Calculated results with some random noise added

Crystal & Symmetry & System & Method & Remark & Result \\
\hline
α-quartz SiO2 & - & complex of the H_i defect and C on the Si sublattice at nearest-neighbour separation & approximate HSE06 & - & binding energy of the pair in charge state -1 1.64 eV \\
SiC & F-43m & interstitial Pt atom, q = +2, 3C & approximate HSE06 & - & kinetic barrier to long-range diffusion (in all three dimensions) 2.22 eV \\
rutile (TiO2) & - & single H interstitial and H at an interstitial site side by side & approximate HSE06 & sensitive to the host's soft mode & binding energy (positive if they attract) (between neutral defects) 0.27 eV \\
TiSi2 & Fddd & Co_Ti bound to a nearest-neighbour Ti vacancy, C54 & approximate r2SCAN & The search reached its limit of time before it had tried every likely hop, so a lower path is likelier than usual & migration barrier (along [1 -1 0]) 4.12 eV \\
wurtzite GaN & - & Ca on the Ga sublattice as a nearest neighbour of the As_N substitutional defect & approximate HSE06 & As_N–Ca_Ga can rearrange into a lower defect & neutral binding energy 0.17 eV \\
HfO2 & Pca21 & interstitial Ru atoms carrying total charge +1, polar orthorhombic, unpaired electrons: 1 & approximate HSE06 & - & migration barrier (along [0 0 1]) 2.56 eV \\
hexagonal La2O3 & - & missing La atom next to a V_O vacancy & approximate HSE06 & the host may rearrange around v_La–v_O(+2); a lower state of v_La–v_O(+2) may be missing; the host may rearrange around v_La(0) & fixed-charge binding energy (q = +2) 1.03 eV \\
silicon & - & Bi_Si–V_Si complex with charge +1 & approximate HSE06 & r2SCAN's barrier changed by -0.30 eV from the smaller supercell to the larger, so it may not be converged in the cell's size; In r2SCAN, at the lowest form, the triplet lies only +0.11 eV from the closed shell before it relaxes, and it has a path only in the smaller cell & migration energy (in all three dimensions) 1.58 eV \\
tetragonal GeO2 & - & extra H atom between lattice sites adjacent to substitutional Sb on the Ge site & approximate HSE06 & - & binding energy for all-neutral constituents -0.23 eV \\
monoclinic ZrO2 & P21/c & O_i defect and the Cl_O substitutional defect side by side & approximate HSE06 & Cl_O–O_i(+3) has rearranged away from the named sites & binding energy associated with Cl_O(+1) + O_i(+2) → Cl_O–O_i(+3) 0.44 eV \\
beta-Si3N4 & - & Si occupying one N site with substitutional Si on the N site as its nearest neighbour & approximate HSE06 & - & defect-pair binding energy for Si_N(+1) + Si_N(+1) → Si_N–Si_N(+2) -0.31 eV \\
zircon, ZrSiO4 & - & H at an interstitial site immediately neighbouring a vacant Zr site & approximate HSE06 & the host may rearrange around v_Zr–H_i(+2); a lower state of v_Zr–H_i(+2) may be missing; the host may rearrange around v_Zr(+1); a lower state of v_Zr(+1) may be missing & charge-conserving binding energy for v_Zr(+1) + H_i(+1) → v_Zr–H_i(+2) 1.29 eV \\